rhombohedral DyNaS2 (R-3m, rhombohedral), at 300 K by ML-r²SCAN → κ_L 4 W/m-K
Ca2BiVO6 (Cmc21), at 300 K by ML-r²SCAN → κ_L 1.8 W/m-K